Machine-learning estimates, not calculations

Formula; Space group; Case; Theory; Result
α-Al2O3; R-3c; single Se atom replacing O directly beside C at a site normally held by Al; estimated HSE06; binding energy evaluated at the conduction band's bottom 3.44 eV
wurtzite GaN; P63mc; interstitial Ga next to interstitial vanadium (V, which isn't a vacancy); ML-DFT-HSE06; Eb for Ga(i)^{+1} + vanadium(i)^{+1} ⇌ (Ga(i)–vanadium(i))^{+2} (> 0 is attractive) 0.85 eV
3C-SiC; -; P_Si-Zn_C complex; ML-HSE06; complex binding energy with E_F at the conduction band's bottom 1.88 eV
diamond-cubic Ge; Fd-3m; Cr interstitial next to an extra, interstitial H atom; ML-predicted HSE06; binding energy (positive if they attract) (between neutral defects) 1.92 eV
monoclinic HfO2; P21/c; Be on Hf's site next to a vacancy of Hf; surrogate HSE06; fixed-charge binding energy for Be_Hf(0) + v_Hf(0) → Be_Hf–v_Hf(0) 1.62 eV
bixbyite In2O3; -; As_In-Cl_i pair; estimated HSE06; binding energy (positive if they attract) (Fermi level at the conduction band's bottom) 0.82 eV
monoclinic ZrO2; -; 1NN complex of a vacant Zr site with Sc substituting for Zr; ML-HSE06; reaction energy gain for Sc_Zr(-1) + v_Zr(0) → Sc_Zr–v_Zr(-1) 0.22 eV
α-quartz SiO2; -; Sn_Si-K_i complex; ML-estimated HSE06; binding energy of the neutral pair 2.67 eV